None of the values below was calculated or measured; each is a machine-learned estimate of what the named method would yield. Some random noise has been added.

With estimated HSE06, the pair binding energy (energy cost of separating the pair) for neutral pair from neutral constituents for Sr on Ge's site next to interstitial C in diamond-cubic Ge (Fd-3m) is 2.31 eV.
The estimated HSE06 result for the binding energy of the complex (neutral pair from neutral constituents, positive means attraction) of Bi on Ge's site next to interstitial Mn in diamond-cubic Ge (Fd-3m) is 0.4 eV.
Based on estimated HSE06, the binding energy Eb (neutral pair from neutral constituents, > 0 is attractive) for Sr(Si)–Ni(i) in diamond cubic silicon (No. 227) is estimated at 2.5 eV.
If you need the binding energy (positive if they attract) (between neutral defects) for the zinc–nitrogen complex (Zn_i–N_Si) in diamond cubic elemental silicon (Fd-3m), estimated HSE06 gives about 3.0 eV.
With exchange and correlation described by estimated HSE06, the total complex binding energy (summed formation energies of the neutral constituents minus that of the neutral cluster) for the vacancy-centred PAsV cluster in Ge is about 3.0 eV.
Estimated HSE06 binding energy (positive if they attract) (between neutral defects) for Nb on Ge's site next to interstitial Mn in zinc-blende SiGe (F-43m, an ordered alloy): 1.2 eV.
This section concerns the copper interstitial trapped by a single P4V defect in silicon-I, whose trapping energy (energy released when the neutral cluster binds one more neutral interstitial) in estimated HSE06 is 3.2 eV.
